Estimates for ideal, clean interfaces

* hafnium nitride (110) with a scandium (0001) overlayer: ML-estimated r²SCAN+rVV10 (remark: this method has passed no lab check, and failed one on pairs that react) reversible work per unit area to separate the interface into two free surfaces 3.88 J/m^2